Estimates, from a fitted model

Table. ML-estimated bandgap [eV].
YAgSe2, 1.86
R-3m CsNdSe2, 2.94
TlNbO3, 2.74
ZnSc₂O₄, 5.06
Al₀.₉₈In₀.₀₂P, 2.49
Fe0.25Te2Ru0.75, 0.25
Rb4Be3O5, 4.37
Cs₂AgBi₀.₄₂Sb₀.₅₈Br₆, 2.14
Gd₂MgTiO₆, 4.06
Li₂SeCl₆, 2.86
Cs3Bi6S10I, 1.13
Sn₀.₈Ge₀.₂MgS₃, 2.39
Lu₀.₃Tb₀.₇N, 1.42
Ge₀.₀₇Pb₀.₉₃Se₀.₉S₀.₁, 0.27
Mg1.4Cd0.6Sn, 0.27
Rb2Ga3GeBr15, 3.42
K₆Nb₂CO₉, 4.15
Na₂Ga₁₂Se₁₉, 2.53
Pr₀.₈Nd₀.₂BrO, 4.52
Im3̄ BaCu₃Pt₄O₁₂, 0.88
Al₀.₉₆In₀.₀₄N, 5.54
Bi₂I₀.₉₈Cl₀.₀₂BrO₂, 1.83
CuGa₀.₁₄In₀.₈₆Te₂, 1.03
Eu₀.₆Ba₀.₄Te, 2.10